A fitted model's guesses for possibly hypothetical materials (not first-principles results):

We ran ML-r2SCAN meta-GGA on Ti5Ag5Zn2 in R-3m, no. 166 and found that its bare plasma frequency ωpl is 2.7 eV.
When Bi6Pd2O in P2_1/c, no. 14 is calculated with ML-r2SCAN meta-GGA, the bare plasma frequency ωpl is 3.1 eV.
We ran ML-r2SCAN meta-GGA on Gd9Co in P21/c and found that its bare plasma frequency ωpl is 1.5 eV.
We ran ML-r2SCAN meta-GGA on Ca2RhIr3Ge4 in R3m, no. 160 and found that its bare plasma frequency ωpl is 4.1 eV.
We ran ML-r2SCAN+rVV10, from the Fermi surface on Tb3Nd4ScI3Br in P-4m2, no. 115 and found that its average plasma frequency ωp is 2.4 eV.
We ran ML-r2SCAN meta-GGA on MgSn5S8 in F-43m, no. 216 and found that its r2SCAN plasma frequency is 2.1 eV.
We ran ML-r2SCAN meta-GGA on Pt3Mn2Ga2 in C2/m, no. 12 and found that its bare plasma frequency ωpl is 4.1 eV.
When ReIr2 in Cmcm, no. 63 is calculated with ML-r2SCAN meta-GGA, the bare plasma frequency ωpl is 6.0 eV.
We ran ML-r2SCAN meta-GGA on Hf2GePt in P3m1, no. 156 and found that its bare plasma frequency ωpl is 3.2 eV.
When CaLaNiAg in F-43m, no. 216 is calculated with ML-r2SCAN meta-GGA, the bare plasma frequency ωpl is 4.5 eV.
When V3Mn8Ag in P3m1, no. 156 is calculated with ML-r2SCAN meta-GGA, the bare plasma frequency ωpl is 1.5 eV.
We ran ML-r2SCAN meta-GGA on InMoN2 in P-3m1, no. 164 and found that its bare plasma frequency ωpl is 4.9 eV.
We ran ML-r2SCAN meta-GGA on Hf2Ru5ZnSi2 in P4/mbm, no. 127 and found that its bare plasma frequency ωpl is 3.0 eV.
We ran ML-r2SCAN meta-GGA on TaNbV3Ir3Ru4W4 in P1, no. 1 and found that its bare plasma frequency ωpl is 3.7 eV.
When CoNi3Y in P2_1/m, no. 11 is calculated with ML-r2SCAN meta-GGA, the bare plasma frequency ωpl is 3.1 eV.
When Y2Pt3Si in R-3m, no. 166 is calculated with ML-r2SCAN meta-GGA, the bare plasma frequency ωpl is 4.8 eV.
We ran ML-r2SCAN+rVV10 on Sc2SnSb in Cmcm and found that its bare plasma frequency ωpl is 2.6 eV.
We ran ML-r2SCAN, from the Fermi surface on Zr3In in Pm-3n and found that its average plasma frequency ωp is 3.6 eV.
We ran ML-r2SCAN meta-GGA on CaTh3N4 in Pm-3m, no. 221 and found that its bare plasma frequency ωpl is 4.8 eV.
We ran ML-r2SCAN meta-GGA on RhCu2Au in I4/mmm, no. 139 and found that its bare plasma frequency ωpl is 4.8 eV.
We ran ML-r2SCAN meta-GGA on Fe8NiSn4B2 in I-42m, no. 121 and found that its bare plasma frequency ωpl is 2.6 eV.
When Ir3Bi2S2 in C2/m is calculated with ML-r2SCAN meta-GGA, the bare plasma frequency ωpl is 2.7 eV.
We ran ML-r2SCAN meta-GGA on ZnTa2O5 in Pmmm, no. 47 and found that its r2SCAN plasma frequency is 3.3 eV.
When Nb4SnC2Pd in P-6m2, no. 187 is calculated with ML-r2SCAN meta-GGA, the bare plasma frequency ωpl is 4.0 eV.
We ran ML-r2SCAN meta-GGA on GaNi2B2 in I4/mmm, no. 139 and found that its bare plasma frequency ωpl is 5.3 eV.
When Li7Zn2GaSn2 in Cmmm is calculated with ML-r2SCAN meta-GGA, the bare plasma frequency ωpl is 4.9 eV.
We ran ML-r2SCAN meta-GGA on Zn3Cr3Pt4Rh2 in Cmmm and found that its bare plasma frequency ωpl is 2.7 eV.
When Nb6InSi in P-4 is calculated with ML-r2SCAN meta-GGA, the bare plasma frequency ωpl is 2.6 eV.
We ran ML-r2SCAN meta-GGA on Sc2Zn15Ag21Sb7Ir2 in Pmmn and found that its bare plasma frequency ωpl is 3.4 eV.
When Mg2Pd2Bi in P4/mbm, no. 127 is calculated with ML-r2SCAN meta-GGA, the bare plasma frequency ωpl is 5.7 eV.
We ran ML-r2SCAN meta-GGA on MnBe6Sn4Au7 in Pmmn, no. 59 and found that its bare plasma frequency ωpl is 4.6 eV.
We ran ML-r2SCAN meta-GGA on Ca4Ni2RhC5 in C2/m, no. 12 and found that its bare plasma frequency ωpl is 2.1 eV.